Estimated by a model fitted to DFT

When Sr3Sn2O7(100) (Cmcm) deposited on BaTiO3(010) (Amm2) is calculated with ML-estimated r²SCAN+rVV10, the work of separation is 0.7 J/m².

We ran ML-estimated r²SCAN+rVV10 on R3m MoS2(0001) on P63/mmc InGaO3(0001) and found that its work of separation is 0.3 J/m².

We ran ML-estimated r²SCAN+rVV10 on CdCN2(01-12) (R-3m) deposited on ZrO2(110) (Fm-3m) and found that its work of separation is 1.7 J/m².

We ran ML-estimated r²SCAN+rVV10 on SrAg5(0001) (P6/mmm) deposited on MgBe2N2(0001) (P-3m1) (remark: this method failed a lab check: work of separation) and found that its work of separation is 0.9 J/m².

When Nb3B2(110) (P4/mbm) deposited on AuI(001) (P4_2/ncm) is calculated with ML-estimated r²SCAN+rVV10 (remark: this method failed a lab check: work of separation), the work of separation is 1.6 J/m².

When GeSb2Te4(0001) (R-3m) deposited on ZnS(110) (F-43m) is calculated with ML-estimated r²SCAN+rVV10, the work of separation is 0.3 J/m².

When LaPb3(111) (Pm-3m) deposited on Ta(110) (Im-3m) is calculated with ML-estimated r²SCAN+rVV10, the work of separation is 2.6 J/m².

When TiSe(10-10) (P6_3/mmc) deposited on Ho(10-11) (P6_3/mmc) is calculated with ML-estimated r²SCAN+rVV10, the work of separation is 2.2 J/m².

We ran ML-estimated r²SCAN+rVV10 on WB2(0001) (P6_3/mmc) deposited on Mg4Ta2O9(0001) (P-3c1) (remark: this method failed a lab check: work of separation) and found that its work of separation is 2.2 J/m².

We ran ML-estimated r²SCAN+rVV10 on V(110) (Im-3m) deposited on Y3TaO7(110) (C222_1) (remark: this method failed a lab check: work of separation) and found that its work of separation is 2.7 J/m².

We ran ML-estimated r²SCAN+rVV10 on Pnma K2SO4(100) on R-3m Ba3V2O8(0001) and found that its work of separation is 0.7 J/m².

We ran ML-estimated r²SCAN+rVV10 on Fd-3m Ge(100) on Fd-3m ZnGa2O4(100) and found that its work of separation is 1.5 J/m².

We ran ML-estimated r²SCAN+rVV10 on I4/mcm TiSb2(101) on Pna21 CdP2(100) (remark: this method failed a lab check: work of separation) and found that its work of separation is 0.9 J/m².

We ran ML-estimated r²SCAN+rVV10 on MgPd(110) (Pm-3m) deposited on PdCu3(100) (Pm-3m) and found that its work of separation is 2.9 J/m².

When Mo3Si(100) (Pm-3n) deposited on V3S(110) (I-42m) is calculated with ML-estimated r²SCAN+rVV10, the work of separation is 3.7 J/m².

When Ni(111) on quartz-type SiO2(0001) is calculated with ML-estimated r²SCAN+rVV10 (remark: this method failed a lab check: a work of adhesion's change between two substrates), the work of separation is 0.4 J/m².

We ran ML-estimated r²SCAN+rVV10 on Pd(001) on Sn-terminated Zr2SnC(0001) (remark: this method has passed no lab check, and failed one on pairs that react) and found that its work of separation is 4 J/m².

We ran ML-estimated r²SCAN+rVV10 on HfTe2(0001) (P-3m1) deposited on TiO2(100) (P4_2/mnm) (remark: this method failed a lab check: work of separation) and found that its work of separation is 0.3 J/m².

We ran ML-estimated r²SCAN+rVV10 on CoPt(001) (P4/mmm) deposited on RbDyO2(10-11) (R-3m) (remark: this method failed a lab check: work of separation) and found that its work of separation is 0.6 J/m².

We ran ML-estimated r²SCAN+rVV10 on ZnCl2(100) (Pna2_1) deposited on Li2PdO2(001) (Immm) and found that its work of separation is 0.7 J/m².

When P63/mmc LiO(0001) on C2/c BiVO4(110) is calculated with ML-estimated r²SCAN+rVV10, the work of separation is 0.8 J/m².

When TiTe2(0001) (P-3m1) deposited on Pt2Ge3(100) (Pnma) is calculated with ML-estimated r²SCAN+rVV10, the work of separation is 1.1 J/m².

We ran ML-estimated r²SCAN+rVV10 on I4/mmm HfH2(101) on P4/mmm TiAl(101) and found that its work of separation is 3 J/m².

We ran ML-estimated r²SCAN+rVV10 on SrGa4(101) (I4/mmm) deposited on Ge2Sb2Te5(0001) (P-3m1) (remark: this method failed a lab check: work of separation) and found that its work of separation is 0.8 J/m².